Rough figures, taken from calculations and perturbed at random.

In this work, the dopant segregation energy referenced to the bulk for Sb for Si in the film (site 1, with 1 Ti and 3 Si as neighbours) at a contact of amorphous Ti0.50Si0.50 on Si, sample 10 at the approximate r²SCAN (Ansatz, on VASP's structure, k points: 4) level is about -0.64 eV.
Estimated binding energy (energy released on pairing) for neutral defects for Mg on Si's site next to interstitial Na in alpha-quartz SiO2 (P3221) (remark: the host may rearrange around Mg_Si(0)) (approximate hybrid DFT (HSE06)): about 7.00 eV.
For the (N_O + Ti_Hf) complex in hafnon (HfSiO4), the (+/2+) defect level above the top of the valence band expected from approximate hybrid DFT (HSE06) is about 1.21 eV.
Approximate DFT (r2SCAN) energy of the highest saddle point for an impurity jump for Ge migration by the vacancy mechanism in NiSi2 (Fm-3m, fluorite-type, on Ni's site, paired with a vacancy of Ni) (remark: In r2SCAN the search met a form with two or more host atoms on other elements' sites, 3.1 eV under the path's top): about 0.37 eV.
Here the partition energy in AlAs relative to GaAs for AlAs on (001) GaAs with C substitution for As at the interface (impurity sheet density 1.56×10¹⁴ cm⁻²) is given by approximate DFT (r2SCAN) as -0.3 eV.
The approximate hybrid DFT (HSE06) (0/+) defect level below the bottom of the conduction band for the (Al_Ge + P_Ge) complex in alpha-quartz GeO2 (P3_121) is 4.6 eV.
